Ni₁₂B₃P (P1)
functional: ML-DFT (PBEsol)
ρ(300 K): 33.4 μΩ·cm

NiCu2Zn6 (P-3m1)
functional: ML-PBEsol + SOC
ρ(300 K): 7.3 μΩ·cm

PdSnTe (C2/m)
functional: ML-DFT (r2SCAN)
ρ(300 K): 45.1 μΩ·cm

Ca₇Sb₃N₂ (I4/mmm)
functional: ML-DFT (r2SCAN)
ρ(300 K): 67 μΩ·cm

Nb6PdSb2 (P-62m)
functional: ML-PBEsol + SOC
ρ(300 K): 95 μΩ·cm

Sr₃MoAl₂ (Cmmm)
functional: ML-DFT (r2SCAN)
ρ(300 K): 70 μΩ·cm

MgRu₃ (Pm3̄m)
functional: ML-DFT (r2SCAN)
ρ(300 K): 24.3 μΩ·cm

Ce2WC2 (P42/mnm)
functional: ML-DFT (r2SCAN)
ρ(300 K): 98 μΩ·cm

Hf₂Pd (I4/mmm)
functional: ML-PBEsol + SOC
ρ(300 K): 18.9 μΩ·cm

Hf₃CIr₂ (Immm)
functional: ML-DFT (r2SCAN)
ρ(300 K): 26.1 μΩ·cm

WRh₄Pt₇ (P1̄)
functional: ML-PBEsol + SOC
ρ(300 K): 36.2 μΩ·cm

TaMoCN (Pmm2)
functional: ML-DFT (r2SCAN)
ρ(300 K): 19.8 μΩ·cm

LuOs₃B₂ (P6/mmm)
functional: ML-DFT (PBEsol)
ρ(300 K): 44.5 μΩ·cm

Cs₅KZn₃Cd₃F₂₁ (Im3̄m)
functional: ML-DFT (PBEsol)
ρ(300 K): 71 μΩ·cm

Ti2N2La (I4/mmm)
functional: ML-DFT (r2SCAN)
ρ(300 K): 35.5 μΩ·cm

ScV₅B₈ (P4̄m2)
functional: ML-DFT (r2SCAN)
ρ(300 K): 20.3 μΩ·cm

SrPdSi (P2₁3)
functional: ML-DFT (r2SCAN)
ρ(300 K): 28.4 μΩ·cm

L21 TmAg₂In
functional: ML-DFT (r2SCAN)
ρ(300 K): 16.1 μΩ·cm

Zr₂Pt₃ (Cmcm)
functional: ML-DFT (r2SCAN)
ρ(300 K): 29.7 μΩ·cm

Sc₁₀Tl₄O₃ (I4/mmm)
functional: ML-DFT (PBEsol)
ρ(300 K): 64 μΩ·cm

CsBa₄Si₅ (Pmmn)
functional: ML-DFT (PBEsol)
ρ(300 K): 135 μΩ·cm

Hf2GaSi (Amm2)
functional: ML-DFT (r2SCAN)
ρ(300 K): 19.4 μΩ·cm

ZrMn₂NiPt₅ (R3̄m)
functional: ML-DFT (r2SCAN)
ρ(300 K): 27.5 μΩ·cm

SrGa₂AlGe (Imm2)
functional: ML-DFT (r2SCAN)
ρ(300 K): 26.3 μΩ·cm

BaCaCu4 (P6/mmm)
functional: ML-DFT (r2SCAN)
ρ(300 K): 12.2 μΩ·cm

V9Cr2Fe3Si2 (Pmma)
functional: ML-DFT (PBEsol)
ρ(300 K): 55 μΩ·cm

Ti2AlB2N2 (R3m)
functional: ML-DFT (r2SCAN)
ρ(300 K): 23.6 μΩ·cm

Y₂Au₂In₃ (C2/m)
functional: ML-DFT (r2SCAN)
ρ(300 K): 29.3 μΩ·cm

YNiGe2 (Cmcm)
functional: ML-DFT (PBEsol)
ρ(300 K): 24.2 μΩ·cm

Mg₁₅AlZn₁₅Sn (P3̄m1)
functional: ML-DFT (PBEsol)
ρ(300 K): 11.0 μΩ·cm

La₄SiPSe₂ (P2/m)
functional: ML-DFT (r2SCAN)
ρ(300 K): 27.2 μΩ·cm

YPd₄P₂ (Cmmm)
functional: ML-DFT (r2SCAN)
ρ(300 K): 27.5 μΩ·cm